Throughout this document, values are a machine-learned model's estimates of what the named functional would produce, not calculations or measurements. Some random noise has been added.

The complex binding energy for neutral pair from neutral constituents (> 0 is attractive) for an Au–O defect pair (Au(i)–O(i)) in α-germanium, according to ML-HSE06, is 0.9 eV.
The value we adopt for the ML-r2SCAN+rVV10 interfacial work of separation of a layer of CuAu (101) on a substrate of Si-terminated La2SiO5 (010) with 6.5e14 atoms/cm² of Mn sandwiched between them (remark: this method failed a lab check: a work of adhesion's change between two substrates) is 1.42 J/m^2.
The binding energy (positive if they attract) (between neutral defects) that ML-HSE06 assigns to W on In's site next to interstitial Cu in bixbyite In2O3 (Ia-3) is -1.28 eV.
The table lists the ML-r2SCAN best-site segregation energy for the TaB2/Si (100) heterointerface hosting an interstitial Ta atom (remark: an idealized interface) as about -2.8 eV.
